A fitted model's guesses for real and hypothetical materials.

compound  space group  method  result
RuLi5Mo2  I4/mmm  ML-r²SCAN  interband imaginary permittivity ε″ at 1 eV 30.2
KAgPuBr6  P-31c  ML-r2SCAN+U  E(next same-spin CB) − E(lowest CB) 0.00 eV
Y2TiO5  Cmc21  ML-r²SCAN  dimensionless Fröhlich hole–phonon coupling constant 4.4
Ir8Pd  I4/mmm  ML-r²SCAN  interband imaginary permittivity ε″ at 1.25 eV 55.6